Crystal  Space group  Functional  E_f [eV atom⁻¹]
monoclinic PdPt2Ag6  C2/m, monoclinic  ML-r2SCAN meta-GGA  0.0
rhombohedral Sc5Zr3N8  R-3m, rhombohedral  ML-r2SCAN+rVV10  -2.2